# ML estimates for possibly hypothetical materials (not first-principles results)

[ML-r2SCAN+U] orthorhombic Ca3Ti3Cu3Ni3TeO18 [No. 21] (remark: without LO-TO splitting): top optical phonon = 770 cm-1
[ML-r2SCAN, quasi-harmonic to first order] trigonal V3GeCN [No. 164]: mean linear thermal expansion at 300 K by r2SCAN = 8.3 10⁻⁶/K